Learned estimates of DFT results for materials that may not exist (not first-principles results).

We ran ML-r²SCAN+rVV10 with HSE06 band edges on Mo2GaC(0001) on a Sr3P4(010) substrate (remark: this method failed a lab check) and found that its n-SBH is 0.54 eV.
We ran ML-DFT-r2SCAN on YFeO3 (space group No. 11) (remark: without LO-TO splitting) and found that its maximum zone-center phonon frequency (no LO-TO splitting) is 705 cm^-1.
We ran ML-DFT-r2SCAN on Sr2Er2Mn3Cd10Pt3 (space group No. 25) and found that its modulus of rigidity (G) is 29.7 GPa.
We ran ML-r²SCAN+rVV10 on Gd2BiO2(103) on a TaN(10-11) [P-62m] substrate (remark: this method failed a lab check) and found that its work of interfacial separation is 1.85 J/m².
When La2GeSe (space group I41/amd) is calculated with ML-DFT-r2SCAN, the ρ(300 K) is 58 μΩ-cm.
When Si2N2O(110) on a RbTbS2(0001) substrate is calculated with ML-r²SCAN+rVV10 (remark: this method failed a lab check), the work of interfacial separation is 0.31 J/m².
When AgCuS(010) on a MoSe2(0001) substrate is calculated with ML-r²SCAN+rVV10 (remark: this method failed a lab check), the work of interfacial separation is 0.29 J/m².
When Fm-3m Cu(100) on P63/m Si3N4(10-10) is calculated with ML-r²SCAN+rVV10 with HSE06 band edges (remark: this method failed a lab check), the n-SBH is 3.94 eV.
When BaPSe2 (space group No. 5) is calculated with ML-r²SCAN+rVV10, the ΔEf is -1.27 eV/atom.
When PbHfTi2O8 (space group C2/c) is calculated with ML-r²SCAN+rVV10, the bulk modulus K is 178 GPa.
We ran ML-DFT-r2SCAN on La2Ir4Zn3Bi (space group No. 115) and found that its modulus of rigidity (G) is 32.3 GPa.
When Fe(100) on a RbCaF3(100) substrate is calculated with ML-r²SCAN+rVV10 (remark: this method failed a lab check), the work of interfacial separation is 0.70 J/m².
We ran ML-r²SCAN with HSE06's shift on amorphous Sb52Ge13Te35 (remark: a learned potential made the glass; this method failed a lab check) and found that its estimated optical gap E_opt from Tauc extrapolation is 0.31 eV.
We ran ML-DFT-r2SCAN on K2GaF5·H2O (space group No. 63) and found that its electron effective mass is 0.58 m₀.
We ran ML-DFT-HSE06 on non-crystalline S0.37Te0.31As0.2Ge0.12 (remark: a learned potential made the glass) and found that its estimated electronic gap not counting tail states is 1.91 eV.
When non-crystalline silicon tantalum oxynitride (Si0.82Ta0.18O1.469N0.414) is calculated with ML-DFT-HSE06 (remark: a learned potential made the glass), the estimated band gap Eg including band-tail states is 3.54 eV.